# Learned estimates of DFT results for possibly hypothetical materials (not first-principles results)

a-Te0.42Ge0.4Sb0.18 / ML-r2SCAN+rVV10 (remark: a learned potential made the glass) / Young's modulus: 30.5 GPa